# Output of a DFT surrogate for known or invented materials (not calculations)

[ML-HSE06] Ho3FeS6 [Cmc21], (010) surface, from the bulk band edges (remark: 4f levels left out): VBM depth below vacuum = 7.31 eV
[ML-r2SCAN+rVV10] Ge0.48S0.34Ga0.18 glass (remark: a learned potential made the glass): mass per unit volume = 4.28 g/cm³
[ML-DD-RSH-CAM] orthorhombic TlIn5S7 [Cmcm, No. 63]: predicted band gap = 1.45 eV
[ML-r2SCAN+rVV10] rhombohedral LiSnAs [R3m, No. 160]: predicted band gap = 0.32 eV